HfSiO4 covered by Al3Y; ML-r2SCAN (remark: a learned potential made the glass); unrelaxed work of separation: 1.59 J/m²